{"formula": "melt-quenched amorphous SiAlBaBON (24.2 at.% Si, 6.3 at.% Al, 6.3 at.% Ba, 5 at.% B, 31.4 at.% O and 26.8 at.% N)", "xc": "ML-DFT-r2SCAN", "remark": "a learned potential made the glass", "static dielectric constant": 8}
{"formula": "amorphous Ca39Ga32Sn29 oxide", "xc": "ML-DFT-r2SCAN", "remark": "a learned potential made the glass", "static dielectric constant": 13}